Predictions of a model fitted to DFT (not simulated directly):

| formula | method | remark | ideal work of separation [J/m^2] |
|---|---|---|---|
| CrSe₂ (2L) | ML-r2SCAN+rVV10 | this method failed a lab check | 0.441 |